ML-r2SCAN+rVV10 gives bismuth oxyfluoride (001) (P4/nmm) deposited on potassium niobate (100) (Amm2), lattice match 2 (remark: this method failed a lab check) a work of separation of 0.44 J/m².
ML-r²SCAN predicts that cubic Ir₃Sb₇ [Im3̄m] has an estimated band gap of 0.00 eV.
ML-r2SCAN+rVV10 predicts that orthorhombic TaCsH₂Cl₈ [Pnma] has a mean electron mass of 5.3 electron masses.
ML-r2SCAN+rVV10 gives bilayer MnBS3 (remark: this method failed a lab check) a work of separation of 0.299 J/m².
ML-r²SCAN predicts that rhombohedral AuCo₂FeC [R3̄m] (remark: without LO-TO splitting) has a top optical phonon of 688 cm⁻¹.
ML-r2SCAN+rVV10 predicts that C₀.₄₁Si₀.₃₆H₀.₂₃ glass (2.085 g/cc) (remark: a learned potential made the glass) has a Young's modulus of 144 GPa.
ML-r²SCAN predicts that monoclinic BaRb₂NaF₈ [P2/m] has a mean electron mass of 19.3 electron masses.
ML-r2SCAN+rVV10 with HSE06 band edges gives a substitutional As impurity at the S site in monoclinic Li₆Ge₅Te₂Mo₉S₂₀ [P2/c] (remark: further charges may be stable) a transition level above valence band (0/-1) of 0.11 eV.
ML-r2SCAN+rVV10 with HSE06 band edges gives S vacancy in CaZnS2 [P63mc] (remark: further charges may be stable) a transition level above valence band (0/-1) of 2.97 eV.
ML-r²SCAN gives the (010) surface plane of orthorhombic NbZrP₃Se [Cmcm] a work function of 5.18 eV.
ML-r2SCAN+rVV10 gives a lead(111)/X2 oxyorthosilicate-structured yttrium orthosilicate (1̄11) stack (remark: this method failed a lab check) a work of separation of 0.55 J/m².
ML-r²SCAN gives the interface between Be₃Tl and a-SiO₂ (remark: a learned potential made the glass) a unrelaxed work of separation of 0.78 J/m².
ML-r2SCAN+rVV10 gives tetragonal In₇SbP₆ [I4̄m2] a shear modulus of 31.5 GPa.
ML-r²SCAN predicts that the (010) surface plane of orthorhombic In₂Ca₂O₅ [Pbam] has an ionization potential of 5.88 eV.
ML-HSE06 predicts that trigonal KCs₃Sb₂F₉ [P3̄m1] has an estimated band gap of 0.00 eV.
ML-r2SCAN+rVV10 predicts that TaNi₃(100) (Pmmn) deposited on YCuS₂(100) (Pnma), lattice match 2 (remark: this method failed a lab check) has a work of separation of 1.87 J/m².
ML-r2SCANh predicts that monoclinic CsNbO₈P₂ [P2₁/c] has an energy of formation of -2.64 eV per atom.
ML-r²SCAN gives aluminum nitride (0001̄) with a barium monosilicide overlayer an interface energy of 1.68 J/m².
ML-r2SCAN, quasi-harmonic to first order predicts that Hf4ScN5 [I4/m] has a mean linear thermal expansion at 300 K by r2SCAN of 6.7 10⁻⁶/K.
an ML model of a learned potential predicts that amorphous Ta67Se33 oxide has a density of 5.49 g/cm³.
ML-r2SCAN on a learned potential's paths predicts that V_{O} migration in tetragonal ZnAl₄Sb₂O₁₁ [P4₂/mnm] (path: the easiest) has a migration barrier of 1.13 eV.
ML-r2SCAN+rVV10 gives amorphous Ge40S33Se27 (remark: a learned potential made the glass) a density of 3.77 g/cm³.
ML-r²SCAN predicts that amorphous Al₀.₆₁B₀.₃₉ (remark: a learned potential made the glass) has a density of 3.34 g/cm³.
ML-r2SCAN+rVV10 predicts that cubic CrO₅As [Pa3̄] has a shear modulus of 37.0 GPa.
ML-r2SCAN with HSE06 band edges gives a substitutional Cu impurity at the Mg site in alpha-MgSO₄ (under the most favorable growth conditions for the defect) (remark: further charges may be stable) a formation energy with Fermi level in mid gap of 0.21 eV.
ML-r²SCAN gives nitrogen in titanium at 500 K a free energy of segregation to grain boundaries of -0.08 eV.
ML-r2SCAN+rVV10 gives orthorhombic GaYCa₄Sb₄ [Pmm2] a shear modulus of 28.7 GPa.
ML-HSE06 + SOC gives the GaAsP (P fraction 0.125)/germanium heterojunction, pseudomorphic on GaAs(001) (remark: this method failed a lab check) a hole barrier from the first layer into the second of -0.61 eV.
ML-r2SCAN+rVV10 with HSE06 band edges predicts that the titanium disilicide (111) (Fddd)/copper cadmium tin sulfide (103) (I4̄2m) interface (remark: this method failed a lab check) has an electron barrier of 0.24 eV.
ML-HSE06 + SOC gives Si0.71875Ge0.28125/AlP0.8125Sb0.1875 on Si0.5Ge0.5(001) (remark: this method failed a lab check) a hole barrier from the first layer into the second of 0.39 eV.
ML-r²SCAN gives gallium in gold at 850 K a free energy of segregation to grain boundaries of -0.29 eV.
ML-r²SCAN gives tetragonal ZnNiSrI₂ [I4̄m2] an energy of formation of -0.81 eV per atom.